TaCu$_{3}$Se$_{2}$O$_{2}$ (#35) by ML-GW (G0W0@r²SCAN) -> estimated band gap 2.08 eV
lead(111)/monoclinic tungsten trioxide-type tungsten trioxide (010) by ML-r²SCAN+rVV10 (remark: this method failed a lab check) -> interface separation energy 0.53 J m-2
C$_{20}$H$_{32}$ZnN$_{4}$O$_{6}$S$_{2}$ (110) surface (#2), from the bulk band edges by ML-HSE06 hybrid DFT -> valence band maximum below the vacuum level 6.33 eV
TaNa$_{2}$KS$_{7}$ (#98), at a temperature of 300 K by ML-r²SCAN+rVV10 -> isotopically pure lattice thermal conductivity 0.64 W/m-K
La3Sr (I4/mmm), (111) surface by ML-r2SCAN meta-GGA -> workfunction 2.89 eV
IrTl$_{2}$NaO$_{6}$ (10$\bar{1}$1) surface (#146) by ML-r2SCAN meta-GGA -> E$_{surf}$ 0.65 J m-2
HgAg$_{2}$Se$_{2}$ (#14) by ML-r2SCAN meta-GGA -> isotope-pure κ$_{ph}$ at T = 300 K, averaged over directions (BTE, r2SCAN) 0.38 W/m-K
NbGaSr$_{2}$O$_{6}$ (#87), Sr-site Mg by ML-r²SCAN with HSE06 band edges (remark: further charges may be stable) -> (+/0) level relative to the valence band maximum 0.78 eV
W$_{4}$Pd$_{24}$Cu$_{5}$Ta$_{15}$ (#65) by ML-r2SCAN meta-GGA -> formation energy per atom -0.27 eV/atom
In$_{x}$Al$_{1-x}$P (x = 0.625)/gallium arsenide interface (substrate: In$_{0.125}$Ga$_{0.875}$As(001)) by ML-HSE06 + SOC (remark: this method failed a lab check) -> valence-band edge of In$_{0.625}$Al$_{0.375}$P above that of GaAs -0.66 eV
RbTmS$_{2}$(10$\bar{1}$1)/ruthenium(0001) by ML-r²SCAN+rVV10 (remark: this method failed a lab check) -> work of separation per unit area 1.28 J m-2
amorphous Ge31In27Se42 by ML-r²SCAN+rVV10 (remark: a learned potential made the glass) -> gravimetric density 5.43 g/cm3
CoYS$_{3}$ (#62), Y hopping between interstitial positions, ion charge: 2, path: the easiest by ML-r²SCAN+rVV10 on a learned potential's paths -> barrier height for migration 1.49 eV
Cu$_{2}$Sc$_{13}$S$_{9}$N$_{3}$O$_{8}$ (#14) by ML-r2SCAN meta-GGA -> estimated band gap 0.38 eV
CuZn(110)/β-NaFeO2-type lithium gallate (100) by ML-r²SCAN+rVV10 with HSE06 band edges -> Φ$_{Bn}$ 1.79 eV
IrNbSi (#216) by ML-r2SCAN meta-GGA -> ion-clamped dielectric constant 18.6